# Properties predicted by machine learning for known or invented materials (not first-principles results)

When the SrO(001)–Ga(010) interface is calculated with ML-r2SCAN+rVV10 (remark: this method failed a lab check), the work of separation is 0.77 J/m². We ran ML-r2SCAN with HSE06 band edges on Cl on O's site in Ba3O2Te in Pmmn (in the growth that favours it most) (remark: further charges may be stable) and found that its formation energy with Fermi level in mid gap is 0.12 eV.